Estimates, from a fitted model

Table. ML-estimated T_m [K].
CaBi6Te10 is 917
Na3Mn is 548
Sb3S4 is 816
Cr2.04Pt1.96 (Pm-3n, cubic) is 2130
Ba2Sn is 1337
Sn2Be is 776
CeTaRu is 1689
F (Cmce) is 75.6